Estimated by a model fitted to DFT

[estimated r2SCAN+rVV10] P4/mbm Mo₃B₂ (201) on Fm3̄m VN (100): ideal work of separation = 2.38 J/m²
[estimated r2SCAN+rVV10] Pd(001) on TiB(210) (FeB structure) (remark: this method has passed no lab check, and failed one on pairs that react): ideal work of separation = 4.49 J/m²
[estimated r2SCAN+rVV10] P-3m1 BaMg2P2(0001) on I41/a CaZnF4(001): ideal work of separation = 0.98 J/m²
[estimated r2SCAN+rVV10] P6₃/mmc Tc (0001) on R3̄m BaGeF₆ (011̄2) (remark: this method failed a lab check: work of separation): ideal work of separation = 0.73 J/m²
[estimated r2SCAN+rVV10] I4/mcm Ir₃Si (101) on Pna2₁ MgSiN₂ (010) (remark: this method failed a lab check: work of separation): ideal work of separation = 2.71 J/m²
[estimated r2SCAN+rVV10] P6₃/mmc Sr (0001) on P6₃/mmc SrCuAs (0001) (remark: this method failed a lab check: work of separation): ideal work of separation = 1.05 J/m²
[estimated r2SCAN+rVV10] Pm-3m YZn(110) on F-43m InP(100) (remark: this method failed a lab check: work of separation): ideal work of separation = 2.54 J/m²
[estimated r2SCAN+rVV10] P2₁/c MoO₂ (100) on R3̄ ZnGeO₃ (0001) (remark: this method failed a lab check: work of separation): ideal work of separation = 0.77 J/m²
[estimated r2SCAN+rVV10] Pm-3m BaNbO3(100) on P63/mmc WSe2(0001) (remark: this method failed a lab check: work of separation): ideal work of separation = 1.05 J/m²
[estimated r2SCAN+rVV10] film of Re (0001) on Sn-terminated CaSnO₃ (010) (remark: this method failed a lab check: a work of adhesion's change between two substrates): ideal work of separation = 2.59 J/m²
[estimated r2SCAN+rVV10] Ia3̄ La₂O₃ (110) on Cc BiScO₃ (010): ideal work of separation = 1.82 J/m²
[estimated r2SCAN+rVV10] P21/c MoO2(100) on Pnma SrCaGe(001) (remark: this method failed a lab check: work of separation): ideal work of separation = 1.23 J/m²